Values estimated by a neural network for materials that may not exist (not simulated directly).

Calculations on a (131)-oriented surface of B2Fe3Mo (Fmm2) with ML-DFT (r2SCAN) yield a r2SCAN-calculated oxygen adsorption energy ΔE_O of -1.5 eV.

With an ML model of the study of adsorption in HSE06 (starting from r2SCAN's structures), we obtain for a (0001)-oriented surface of Au5CuThTi (R-3m) a HSE06 adsorption energy of H of -0.1 eV.

With ML-DFT (r2SCAN), we obtain for a (510)-oriented surface of Rh7Zn3 (C2/m) a r2SCAN-calculated hydrogen adsorption energy ΔE_H of -0.7 eV.

With an ML model of the study of adsorption in HSE06+D4 (starting from r2SCAN's structures), we obtain for a (21-30)-oriented surface of TaTi2Zn6 (P6/mmm) an OH adsorption energy (HSE06+D4) of -1.8 eV.

Calculations on a (100)-oriented surface of Ir2S12Sm5 (C2/m) with ML-DFT (r2SCAN) yield a r2SCAN-calculated hydrogen adsorption energy ΔE_H of -0.7 eV.

Calculations on the (10-12) surface of MgTi4GaN2 (P-6m2) with an ML model of the study of adsorption in HSE06+D4 (starting from r2SCAN's structures) yield a ΔE_S* (HSE06+D4) of -3.7 eV.

With ML-RPBE, we obtain for a (0001)-oriented surface of Gd2Os (P-3m1) an adsorption energy of CO calculated with the RPBE functional of -1.7 eV.

Calculations on the (110) surface of V2Ni3Ga (P-43m) with ML-RPBE yield an O adsorption energy (RPBE) of -1.6 eV.

With ML-RPBE, we obtain for a (101)-oriented surface of InPt (Pnma) a H adsorption energy (RPBE) of -0.2 eV.

With an ML model of the study of adsorption in HSE06+D4 (starting from r2SCAN+rVV10's structures), we obtain for a (10-2)-oriented surface of Bi25MnPbS3Se18Th (P1) a ΔE_O* (HSE06+D4) of 0.9 eV.

With ML-RPBE, we obtain for a (110)-oriented surface of BMgO4V (Imma) an O adsorption energy (RPBE) of 0.2 eV.

With ML-DFT (r2SCAN), we obtain for a (001)-oriented surface of AuBCu15Fe16Ge7Si24 (P1) a DFT-r2SCAN NH3 adsorption energy of -1.0 eV.

With an ML model of the study of adsorption in HSE06 (starting from r2SCAN's structures), we obtain for a (021)-oriented surface of CoSeY2 (Cmcm) a HSE06 adsorption energy of H of -0.9 eV.

Calculations on the (121) surface of Ga3Fe4Si4 (Immm) with ML-DFT (r2SCAN) yield a r2SCAN-calculated nitrogen adsorption energy ΔE_N of -0.5 eV.

Calculations on the (311) surface of Fe6MnO8 (Fm-3m) with ML-RPBE yield an adsorption energy of OH calculated with the RPBE functional of -0.9 eV.

Calculations on a (001)-oriented surface of Rh2SiV (I4/mmm) with ML-BEEF-vdW, on RPBE's structures yield a N adsorption energy (BEEF-vdW) of -0.7 eV.